formula; space group; theory; result
Ir2SnSb; Pmmn; ML-r2SCAN; DOS spin polarization at EF 6 %
orthorhombic Rb3ClO5; Cmcm; ML-r2SCAN; hole Fröhlich coupling constant 19.1